Approximate values: calculated results with some random noise added.

The predicted top of the highest hop in which the guest moves for V_As-mediated S_As diffusion in aluminum arsenide (F-43m, zinc-blende, +2 charge state) (remark: The guest and the vacancy have formal charges of one sign, so they may repel, and be kept together only by the definition), using approximate DFT-HSE06, is about 1.83 eV.
For the top of the highest hop in which the guest moves of V_Au-mediated Zr_Au diffusion in gold (Fm-3m, fcc), approximate DFT-r2SCAN yields 1.40 eV.
Approximate DFT-HSE06 predicts the top of the highest hop in which the guest moves for S migration by the vacancy mechanism in Si2N2O (Cmc21, orthorhombic, on N's site, paired with a vacancy of N, charge +2) (remark: At the highest saddle the closed shell isn't the lowest electronic state) to be 3.8 eV.
The approximate DFT-r2SCAN prediction for the top of the highest hop in which the guest moves of V_Ga-mediated Zr_Ga diffusion in gallium nitride (P6₃mc, wurtzite, -2 charge state) is 0.26 eV.
The approximate DFT-r2SCAN top of the highest hop in which the guest moves for Cr migration by the vacancy mechanism in TiN (Fm-3m, rock-salt, on Ti's site, paired with a vacancy of Ti) (remark: The lowest form has the vacancy as far from the guest as the definition allows, so they may repel, and be kept together only by the definition) is 2.60 eV.
The top of the highest hop in which the guest moves obtained with approximate DFT-HSE06 for S migration by the vacancy mechanism in Si (Fd-3m, diamond-cubic, on Si's site, paired with a vacancy of Si, charge +1, unpaired electrons: 1) (remark: The lowest form's or the saddle's largest moves, in the smaller cell and then in HSE06, add up to over 0.8 Å, so HSE06's value is less sure) is 2.4 eV.
Here the top of the highest hop in which the guest moves for V_B-mediated Be_B diffusion in boron nitride (F-43m, zinc-blende, -4 charge state) (remark: The guest and the vacancy have formal charges of one sign, so they may repel, and be kept together only by the definition) is given by approximate DFT-HSE06 as about 2.53 eV.
Approximate DFT-r2SCAN | V_N-mediated S_N diffusion in tantalum nitride (P-6m2, WC-type) | top of the highest hop in which the guest moves | 4.47 eV
The approximate DFT-r2SCAN result for the top of the highest hop in which the guest moves of V_Rh-mediated In_Rh diffusion in rhodium (Fm-3m, fcc) is about 0.9 eV.
Within approximate DFT-HSE06, the top of the highest hop in which the guest moves for V_O-mediated S_O diffusion in magnesium oxide (Fm-3m, rock-salt, neutral) comes to about 4.73 eV.
[approximate DFT-r2SCAN] The top of the highest hop in which the guest moves for V_Ge-mediated Se_Ge diffusion in germanium (Fd-3m, diamond-cubic, -2 charge state) is 0.5 eV.
For N migration by the vacancy mechanism in SiC (P63mc, 4H, on C's site, paired with a vacancy of C, charge +2, unpaired electrons: 1), the approximate DFT-r2SCAN top of the highest hop in which the guest moves is 4.0 eV.
Next is V_Zn-mediated Cd_Zn diffusion in zinc selenide (F-43m, zinc-blende, -2 charge state), where approximate DFT-HSE06 puts the top of the highest hop in which the guest moves at about 1.10 eV.
The short answer is that the approximate DFT-HSE06 top of the highest hop in which the guest moves for V_O-mediated S_O diffusion in indium oxide (Ia-3, bixbyite, +2 charge state) is 1.7 eV.
Note that the approximate DFT-HSE06 top of the highest hop in which the guest moves for V_In-mediated Ca_In diffusion in indium oxide (Ia-3, bixbyite, -4 charge state) (remark: The guest and the vacancy have formal charges of one sign, so they may repel, and be kept together only by the definition) is 1.7 eV.
